{"formula": "interface of SrZr0.5Hf0.5O3 with Ca0.5Pb0.5Sn0.5Ti0.5O3 on PbTiO3(001)", "xc": "an ML model of a dielectric-dependent hybrid + spin-orbit coupling", "remark": "this method failed a lab check", "conduction-band edge of Ca0.5Pb0.5Sn0.5Ti0.5O3 above that of SrZr0.5Hf0.5O3 [eV]": -1.16}
{"formula": "monoclinic Ta2Se2S", "sg": "P2_1/m, no. 11", "xc": "ML-r2SCAN", "plasma energy [eV]": 1.99}
{"formula": "aluminum in palladium at 850 K", "xc": "ML-r2SCAN", "free energy change per solute atom on segregation from the bulk to grain boundaries [eV]": -0.16}
{"formula": "MgSnSb2", "sg": "Pmmn", "case": "Sn and Mg on each other's sites, charge: 0", "xc": "ML-r2SCAN+rVV10", "site-exchange energy for two neighboring atoms [eV]": 0.36}